# Values estimated by a neural network for possibly hypothetical materials

With ML-r2SCAN with HSE06 band edges, we obtain for the MoP/AlGaSb2(001) interface (remark: this method failed a lab check) a barrier height ΦBn of 0.54 eV. With ML-r2SCAN with HSE06 band edges, we obtain for the ScGa/BAs(001) interface (remark: this method failed a lab check) a barrier height ΦBn of 0.98 eV. With ML-r2SCAN with HSE06 band edges, we obtain for the LaPt5/Ge(110) interface (remark: this method failed a lab check) a barrier height ΦBn of 0.66 eV. With ML-r2SCAN with HSE06 band edges, we obtain for the ErBi/AlN(10-10) interface (remark: this method failed a lab check; 4f levels left out) a barrier height ΦBn of 2.34 eV.